Formula & Space group & Theory & Bulk elastic modulus [GPa] \\
\hline
CoInTi$_{2}$O$_{6}$ & P2$_{1}$/c, #14 & ML-r2SCAN+U & 177 \\